Output of a DFT surrogate for real and hypothetical materials (not first-principles results)

| Crystal | Symmetry | System | Functional | Remark | Result |
|---|---|---|---|---|---|
| monoclinic Sr4GeBr4 | C2/m | (10-1) face | ML-r2SCAN | - | ionization potential 3.27 eV |
| TiSi2 (010) [Cmcm]/TeO3 (12-32) [R-3c] interface | - | - | ML-r²SCAN+rVV10 with HSE06 band edges | this method failed a lab check | electron barrier -0.37 eV |
| tetragonal Sr4CaMn2O6S2 | P-4m2 | V_Mn⁰ center, Mn-rich | ML-r2SCAN | - | defect formation energy 3.79 eV |
| Cu3Au (111)/Mg-ended KMgF3 (001) | - | - | ML-r²SCAN+rVV10 with HSE06 band edges | - | electron barrier 4.85 eV |
| triclinic Ba2Sc2Be9Hg2Te14 | P-1 | Te_Ba center | ML-r²SCAN+rVV10 with HSE06 band edges | further charges may be stable | transition level above valence band (0/-1) 0.74 eV |
| CaP8 | P-1 | (101) surface | ML-r2SCAN | - | surface energy 0.64 J/m² |
| monoclinic SrCa2Al6O12 | Cm | Sr interstitial migration, ion charge: 2, path: the easiest | ML-HSE06 on a learned potential's paths | - | migration barrier 1.36 eV |
| NbC–Si (110) interface | - | - | ML-r²SCAN with HSE06 band edges | this method failed a lab check | electron barrier 0.37 eV |
| TmIn3 (110) [Pm-3m] on top of SrTiO3 (110) [Pm-3m] | - | - | ML-r²SCAN+rVV10 | this method failed a lab check | work of separation 1.73 J/m² |
| amorphous Nb69N14O9H8 (at.%, ρ = 2.493 g/cm³) | - | - | ML-r2SCAN | a learned potential made the glass | static dielectric constant 17.5 |
| amorphous Zr76Cu24 oxide | - | - | ML-r²SCAN with HSE06's shift | a learned potential made the glass; this method failed a lab check | predicted Tauc gap 4.33 eV |
| trigonal FrK2Sc(PO4)2 | P-3m1 | - | ML-r²SCAN+rVV10 | - | mean electron mass 1.45 electron masses |
| tetragonal Sr2RhPt3Zn4 | P-4m2 | - | ML-r2SCAN | - | shear modulus 31.1 GPa |
| IrF3 (01-12) [R-3c] grown on Nb2O5 (111) [C2/c] | - | - | ML-r²SCAN+rVV10 with HSE06 band edges | - | valence offset (film less substrate) 1.69 eV |
| triclinic Lu2UZn2Ga2O11 | P-1 | - | ML-r2SCAN | - | predicted band gap 1.78 eV |
| orthorhombic Ca5La3Mg6Ge6 | Cmme | (221) face | ML-r2SCAN | - | surface energy 0.84 J/m² |